Rough figures, taken from calculations and perturbed at random

compound; system; method; remark; thermodynamic charge transition level (+1/-1) from the valence band [eV]
monoclinic HfO2; single O vacancy with one H atom in an interstitial position as its nearest neighbour; approximate HSE06; the atom fills the vacancy; 5.17